Every entry in this file is a machine-learned estimate of what the listed functional would return, not a calculated or measured result. Some random noise has been added.

The entry for Fe(110)/Ni₂B(101) (CuAl2 structure) with Zr at 13.4 atoms per nm² between film and substrate (remark: this method has passed no lab check, and failed one on pairs that react) records the surrogate r2SCAN+rVV10 relaxed interfacial work of separation as 4.63 J/m^2.
With surrogate HSE06, the binding energy (positive if they attract) (between neutral defects) for the oxygen vacancy complexed with a ruthenium interstitial defect (V_O–Ru_i) in rutile SnO2 (P42/mnm) is 2.2 eV.
In this work, the segregation energy (dopant energy at the best interface site minus that inside the semiconductor) for the Sb_Si substitutional defect at the Si(001) face beneath a layer of a-Y₀.₈Al₀.₂O₁.₅ (remark: an idealized interface; a learned potential made the glass) at the surrogate r2SCAN level is about -0.24 eV.
The bulk-to-interface segregation energy for V₃B₂ on Si(001) with As on a host lattice site at the interface (remark: an idealized interface), according to surrogate r2SCAN, is -0.6 eV.
System: C_i-Li_Ge in Ge; functional: surrogate HSE06; binding energy (positive if they attract) (between neutral defects): 3.31 eV.
Estimated interface segregation energy for interstitial C where TiGa₃ meets Si(001) (remark: an idealized interface) (surrogate r2SCAN): about -1.4 eV.
Modelling the S_i-Li_i associate in tetragonal strontium titanium oxide (I4/mcm, #140) with surrogate HSE06, one finds that the binding energy (neutral pair from neutral constituents, energy released on pairing) is about 2.50 eV.
In the surrogate r2SCAN description of W(110)/Ni₂Si(210) (Co2Si structure) with H at 12.9 atoms per nm² between film and substrate (remark: not checked against measurements), the relaxed separation work is 1.93 J/m^2.
[surrogate HSE06] The E_b (positive if bound) for neutral pair from neutral constituents for Si on O's site next to interstitial Ta in monoclinic ZrO2 (P21/c) is 2.2 eV.
The table lists the surrogate HSE06 pair binding energy for neutral pair from neutral constituents (positive = bound) for a pair made of B on the Si site and Ga on the Ge site in zincblende GeSi (ordered mixed crystal) as 0.24 eV.
The E_bind (positive means attraction) for neutral pair from neutral constituents obtained with surrogate HSE06 for the Co–Mn complex (Coᵢ–Mn_{Si}) in Si (silicon) is 1.78 eV.
The value we adopt for the surrogate HSE06 binding energy E_b (neutral pair from neutral constituents, positive = bound) of the O_{i}-Au_{i} associate in zinc-blende Si0.5Ge0.5 (F-43m, #216, compositionally ordered alloy) is about 0.64 eV.
The energy of segregation (dopant at the optimal interface site minus dopant in the semiconductor) that surrogate r2SCAN assigns to one Se atom in place of a host Si atom at the buried interface of Lu-covered Si(001) (remark: an idealized interface) is -3.5 eV.
In the case of the B_i defect placed at the Nb₃Ge-on-Si(001) interface (remark: an idealized interface), the segregation energy (final minus initial energy as the dopant leaves the semiconductor interior for the best interface site) from surrogate r2SCAN is about -3.9 eV.
With surrogate r2SCAN, the dopant segregation energy for Sb at a site normally held by Si where a-Ca₀.₈Ge₀.₂O₁.₂ meets SiGe(001) (remark: an idealized interface; a learned potential made the glass) is -0.2 eV.
For the dopant segregation energy for LuSi on SiGe(001) with the Zr interstitial at the interface (remark: an idealized interface), the surrogate r2SCAN value is about -1.2 eV.
What does surrogate r2SCAN give for the interface segregation energy of an interstitial Nb atom located at the Ge(111)/ZrSi₂ (C49) boundary (remark: an idealized interface)? -2.5 eV.
With exchange and correlation described by surrogate HSE06, the binding energy of the complex (neutral defects, energy released on pairing) for the Cl_O–Nbᵢ complex in cubic Y₂O₃ is -0.43 eV.
